Machine-learning estimates, not calculations

[surrogate r2SCAN+rVV10] tetragonal Pt₃Ge (112) deposited on tetragonal Zr₅Te₄ (100): work of separation = 2.03 J/m²
[surrogate r2SCAN+rVV10] cubic Fe (110) deposited on cubic Ir₃Ge₇ (110): work of separation = 3.58 J/m²
[surrogate r2SCAN+rVV10] Pm-3m TiIr3(110) on Fm-3m LiI(100) (remark: this method failed a lab check: work of separation): work of separation = 1.12 J/m²
[surrogate r2SCAN+rVV10] rhombohedral CuGaO₂ (011̄2) deposited on cubic CaSe (100): work of separation = 0.58 J/m²